According to ML-r2SCAN meta-GGA, La2Pt3AuAl4 (space group P-4m2, no. 115) has a Drude plasma energy ħΩ_p of 4.23 eV.